Crystal	Space group	System	Method	Remark	Result
K2La2W5O20	P212121	-	ML-r2SCAN+rVV10	-	estimated band gap 3.19 eV
Mg11ZrIn14Si7N32	P-1, No. 2	-	ML-r2SCANh	-	electronic permittivity 5.14
P63mc ZnO (10-10) with a P21/m ZrS3 (001) overlayer	-	-	ML-r2SCAN+rVV10 with HSE06 band edges	-	valence offset (film less substrate) -0.23 eV
Cd0.0625Mg0.9375S/GaAs0.25P0.75 on ZnSe(001)	-	-	ML-HSE06 + SOC	this method failed a lab check	electron barrier from the first layer into the second -0.27 eV
ordered Ge0.8Sn0.2O2	P1, No. 1	-	ML-evGW0	-	estimated band gap 5.57 eV
Al0.25Ga0.75As/ZnSe on GaAs(110)	-	-	ML-HSE06 + SOC	this method failed a lab check	electron barrier from the first layer into the second -0.17 eV
V (110)/LaAlO3 (10−10) interface	-	-	ML-r2SCAN+rVV10 with HSE06 band edges	-	electron barrier 1.37 eV
amorphous Si46Ti35Ni19 oxide	-	-	ML-r2SCAN with HSE06's shift	a learned potential made the glass; this method failed a lab check	estimated Tauc gap 4.44 eV
ZnO (10-10) covered by Ni3Sb	-	-	ML-r²SCAN	-	interface energy 1.08 J/m²
TiMo2Au	Ama2, No. 40	-	ML-r²SCAN	-	plasma frequency 3.24 eV
KAlSiS4	I-4, No. 82	-	ML-r2SCAN+rVV10	-	energy of formation -1.20 eV per atom
I-42m Zr3GeO8 (001) on a Fd-3m YRh2 (100) substrate	-	-	ML-r2SCAN+rVV10	this method failed a lab check	work of separation 2.78 J/m²
SrAgSb	P63/mmc, No. 194	neutral antimony-site vacancy, Sb-rich limit	ML-r2SCAN+rVV10	-	defect formation energy 3.57 eV
Ba3Bi4	Cmcm	-	ML-r2SCAN+rVV10	-	estimated band gap 0.00 eV
Al (001)/ZrN (110) interface	-	-	ML-r2SCAN+rVV10	this method failed a lab check	work of separation 2.73 J/m²
Ag2Al2OS3	C2, No. 5	Ag_Al + Al_Ag antisite pair, charge: 0	ML-r²SCAN	-	energy to exchange two nearby atoms 2.34 eV